Estimated by a model fitted to DFT

| crystal | space group | system | functional | result |
|---|---|---|---|---|
| theta-aluminum(III) oxide | C2/m | Be-on-Al substitution adjacent to the O self-interstitial | estimated DFT-HSE06 | binding energy (positive if they attract) (between neutral defects) 1.35 eV |
| HfO2 (hafnium(IV) oxide) | Pca21 | C-on-Hf substitution adjacent to a Ca-on-Hf substitution | estimated DFT-HSE06 | binding energy (positive if they attract) (C_Hf(0) + Ca_Hf(0) → C_Hf–Ca_Hf(0)) 1.75 eV |
| diamond cubic Si | Fd-3m | Ag on Si's site next to B on Si's site | ML-predicted DFT-HSE06 | binding energy (positive if they attract) (between neutral defects) 0.8 eV |
| 4H-carborundum | P63mc | vanadium-on-Si substitution adjacent to a Mn interstitial defect | ML-predicted DFT-HSE06 | binding energy (positive if they attract) (vanadium_Si(0) + Mn_i(+1) → vanadium_Si–Mn_i(+1)) 1.36 eV |
| c-boron nitride | - | In-on-B substitution adjacent to the B self-interstitial | ML-predicted DFT-HSE06 | binding energy (positive if they attract) (In_B(0) + B_i(0) → In_B–B_i(0)) 1.04 eV |
| α-quartz silicon(IV) oxide | - | Mg-on-Si substitution adjacent to the O self-interstitial | surrogate DFT-HSE06 | binding energy (positive if they attract) (between neutral defects) 2.5 eV |
| bixbyite diindium trioxide | Ia-3 | La-on-In substitution adjacent to a Be interstitial defect | ML-predicted DFT-HSE06 | binding energy (positive if they attract) (Fermi level at the host's own trapped hole's level) -0.06 eV |
| cubic gallium monophosphide | - | Se-on-P substitution adjacent to a Zn-on-Ga substitution | surrogate DFT-HSE06 | binding energy (positive if they attract) (between neutral defects) 2.82 eV |